All results below come from a machine-learned surrogate that estimates what the named method would give; none is a calculation or measurement. Some random noise has been added.

The table lists the ML-estimated r2SCAN energy of segregation (dopant at the optimal interface site minus dopant in the semiconductor) for substitutional C at the interface between TiCr2 and Si(111) (remark: an idealized interface) as about -0.43 eV.
For a system consisting of Mg at a site normally held by Si at the buried interface of TiPt3-covered Si(001) (remark: an idealized interface), the ML-estimated r2SCAN segregation energy is -2.0 eV.
Going by ML-estimated r2SCAN, the interfacial segregation energy (energy at the preferred interface site, taking the semiconductor interior as zero) for the P-on-Si substitution at the interface of W5Si3 on Si(111) (remark: an idealized interface) should be -1.57 eV.
As for the TiIr/Si(001) interface with the Ga-on-Si substitution (remark: an idealized interface), the interface segregation energy (lowest-energy interface site minus semiconductor bulk site) with ML-estimated r2SCAN comes out at -0.9 eV.
The ML-estimated r2SCAN result for the dopant segregation energy (best interface site relative to the semiconductor interior, negative if the interface is preferred) of one Pt atom in an interstitial position at the EuSi2/Ge(110) interface (remark: an idealized interface) is -4.2 eV.
